# Surrogate-model predictions for known or invented materials (not simulated directly)

| formula | space group | method | 400–700 nm absorption cross section per volume of a sphere in water in the small-particle limit [μm²/μm³] |
|---|---|---|---|
| Cd2Ag3Au | P-3m1, #164 | ML-r2SCAN | 24.7 |
| KCa2Y2Ag2Bi2 | F-43m, #216 | ML-r2SCAN | 13.9 |
| CaPd2Zn4 | P-31m, #162 | ML-r2SCAN | 25.8 |
| TiRhCuHg | F-43m, #216 | ML-r2SCAN | 11.2 |
| Mg9Nb3Co4Pb | P4/mmm, #123 | ML-r2SCAN | 13.4 |
| Ca24Cu3Pt2Au4 | P4mm | ML-r2SCAN | 57.3 |
| potassium graphite | Fddd, #70 | ML-r2SCAN | 41.5 |
| LaFeAg3 | Im-3m, #229 | ML-r2SCAN | 21.5 |